Q: What does ML-r2SCAN with hybrid band edges give for amorphous Sn$_{0.8}$Nb$_{0.2}$O$_{2.1}$ on GaN (remark: a learned potential made the glass; this method failed a lab check)?
A: The ΔE$_{c}$ (barrier for electrons) is -0.6 eV.

Q: What does an ML model of a dielectric-dependent hybrid + spin-orbit coupling give for LaScO3/BiAl0.5Lu0.5O3 on BiScO3(001) (remark: this method failed a lab check)?
A: The conduction-band offset (BiAl$_{0.5}$Lu$_{0.5}$O$_{3}$ minus LaScO$_{3}$) is -2.1 eV.

Task: estimate the ML-r2SCAN result for rhombohedral LiVTeO$_{6}$ (R3) (remark: without LO-TO splitting).
Answer: highest phonon wavenumber at q = 0 (without LO–TO splitting) 856 cm^-1

Task: estimate the ML-HSE06 result for the (10$\bar{1}$1) surface of rhombohedral caesium metavanadate (R$\bar{3}$) (from the bulk band edges).
Answer: ionization potential (IP) 6.2 eV

Q: What does ML-r2SCAN give for Sn (Fd-3m)?
A: The direction-averaged coefficient of linear thermal expansion (CLTE) at 300 K is 6 10⁻⁶/K.

Task: estimate the ML model of the study of a defect (r2SCAN, against HSE06's band edges) result for Sr on Rb's site in RbLiSi2O5 (P21) (remark: further charges may be stable).
Answer: mid-gap defect formation energy in the most favourable chemical-potential limit -0.2 eV

Task: estimate the ML-r2SCAN+rVV10 result for rhombohedral ordered Mg$_{0.2}$Hg$_{0.4}$Zn$_{0.4}$S (R3m).
Answer: shear modulus 21 GPa

Q: What does ML-r2SCAN+rVV10 give for trigonal Al$_{7}$BN$_{8}$ (P3m1)?
A: The average LTC at 300 K excluding isotope scattering, from r2SCAN Boltzmann transport calculations is 66 W/(m K).